Rough figures, taken from calculations and perturbed at random.

If you need the pairing energy (energy cost of separating the pair) for neutral defects for Be on C's site next to O on C's site in C (Fd-3m), approximate HSE06 gives about 5.8 eV.
Our approximate r²SCAN estimate of the lowest total energy found for defects 4.74 Å apart minus that of the nearest pair in the 0 charge state for Al on Hf's site next to F on O's site in HfZrO4 (Pc, an ordered alloy) is 0.6 eV.
The metastable charge-state transition level (3+/2+) referenced to the VBM obtained with approximate HSE06 for As on N's site next to interstitial F in wurtzite GaN (P63mc) (remark: As_N–F_i can rearrange into a lower defect; the host may rearrange around As_N–F_i(+3)) is about 1.07 eV.
The approximate r²SCAN data give the migration barrier ΔE_m in all three dimensions (upper limit) for Be interstitial migration in zircon-type ZrSiO4 (I41/amd, q=+2) as about 3.5 eV.
The approximate HSE06 prediction for the highest solute-jump saddle-point energy E_sp of N migration by the vacancy mechanism in Y2O3 (Ia-3, bixbyite, on O's site, paired with a vacancy of O, charge +1) is 1.4 eV.
For reference, the approximate r2SCAN+rVV10 with HSE06 band edges VBO (CaSO4 − AlP) for Cmcm CaSO4 (001) on F-43m AlP (110) is about -3.74 eV.
We report the approximate r²SCAN highest solute-jump saddle-point energy E_sp for V_Ag-mediated Cu_Ag diffusion in fcc Ag (Fm-3m) as 0.6 eV.
Within approximate r2SCAN+rVV10 with HSE06 band edges, the CBO (PtSeTe − Mo0.25W0.75S2) for the 2D heterostructure PtSeTe/Mo0.25W0.75S2 comes to about 0.0 eV.
Entry for O as an interstitial at the interface of Si0.5Ge0.5 on Si(110) (1.19×10¹⁴ per cm²) (remark: the alloy is an ordered stand-in): approximate HSE06 site energy inside Si0.5Ge0.5 with respect to that inside Si = about -0.2 eV.
The approximate r2SCAN+rVV10 with HSE06 band edges prediction for the VBO (In2Se3-tet − GeBi2Te4) of GeBi2Te4 on In2Se3-tet (remark: this method failed a lab check: barrier for holes) is -0.32 eV.
